Machine-learning estimates, not calculations

zinc-blende GaP (F-43m), La on Ga's site next to interstitial Co; surrogate hybrid DFT (HSE06) (remark: shallow levels aren't counted); transition level above valence band (0/-1) 2.16 eV
CoSi2 (Fm-3m), I migration by the vacancy mechanism, fluorite-type, on Co's site, paired with a vacancy of Co; estimated DFT (r2SCAN); migration barrier 2.87 eV
beta-silicon nitride, iron-barium pair (Fe_i–Ba_Si); ML-estimated hybrid DFT (HSE06); binding energy (positive if they attract) (Ba_Si(-2) + Fe_i(0) → Ba_Si–Fe_i(-2)) 0.64 eV
GaAs (gallium(III) arsenide), fluorine-arsenic pair (F_i–As_Ga); estimated hybrid DFT (HSE06); binding energy (positive if they attract) (As_Ga(+2) + F_i(-1) → As_Ga–F_i(+1)) 0.87 eV
monoclinic zirconium dioxide, vacancy-tellurium pair (V_O–Te_O); ML-predicted hybrid DFT (HSE06) (remark: shallow levels aren't counted); transition level below conduction band (+6/+4) 4.57 eV
Si (silicon), palladium-nitrogen pair (Pd_Si–N_Si); surrogate hybrid DFT (HSE06) (remark: shallow levels aren't counted); transition level above valence band (+1/0) 0.42 eV
monoclinic hafnia (No. 14), copper-aluminum pair (Cu_Hf–Al_Hf); ML-hybrid DFT (HSE06); binding energy (positive if they attract) (Al_Hf(-1) + Cu_Hf(-2) → Al_Hf–Cu_Hf(-3)) 0.18 eV
BN (boron nitride) (No. 216), Cd_i diffusion, zinc-blende, q=0; ML-DFT (r2SCAN); migration barrier 1.72 eV
MgO (Fm-3m), interstitial H next to interstitial H; ML-predicted hybrid DFT (HSE06) (remark: shallow levels aren't counted); transition level above valence band (+2/0) 3.77 eV
SnO (stannous oxide) (No. 129), Cu_i diffusion, tetragonal, q=+2; surrogate DFT (r2SCAN); migration barrier 0.68 eV
4H-silicon carbide (No. 186), rhenium-indium pair (Re_Si–In_Si); surrogate hybrid DFT (HSE06); binding energy (positive if they attract) (between neutral defects) 2.09 eV
Si2N2O (disilicon dinitride oxide) (No. 36), P_i diffusion, orthorhombic, q=+5; estimated DFT (r2SCAN); migration barrier 2.18 eV